Machine-learning estimates, not calculations

Q: What does ML-HSE06 give for the copper–chromium complex ($\mathrm{Cu_{i}}$–$\mathrm{Cr_{i}}$) in baddeleyite-type hafnium oxide?
A: The association energy for ($\mathrm{Cr_{i}}$-$\mathrm{Cu_{i}}$)′′′ from $\mathrm{Cr_{i}}$′′ + $\mathrm{Cu_{i}}$′ (energy cost of separating the pair) is 0.35 eV.